A fitted model's guesses for real and hypothetical materials (not simulated directly)

| Crystal | Theory | Remark | Formation energy per atom (ΔE_f) [eV/atom] |
|---|---|---|---|
| a-Ga0.15Ge0.05S0.8 | ML-r2SCAN+D3 | a learned potential made the glass | -0.20 |
| a-Ge0.81As0.05Sb0.14 | ML-r2SCAN+D3 | a learned potential made the glass | -0.07 |
| a-Ga0.08Si0.08Te0.07S0.77 | ML-r2SCAN+D3 | a learned potential made the glass | -0.20 |
| amorphous Sb45La35Al20 oxide | ML-DFT-r2SCAN | a learned potential made the glass | -2.69 |
| amorphous S53Y27Al20 oxide | ML-DFT-r2SCAN | a learned potential made the glass | -2.80 |
| a-Ga0.06S0.94 | ML-r2SCAN+D3 | a learned potential made the glass | -0.05 |
| a-Si0.13As0.14Se0.3S0.43 | ML-r2SCAN+D3 | a learned potential made the glass | -0.21 |
| amorphous silicon aluminum oxynitride (Al/(Si+Al) = 0.2, N/(N+O) = 0.4) | ML-DFT-r2SCAN | a learned potential made the glass | -2.11 |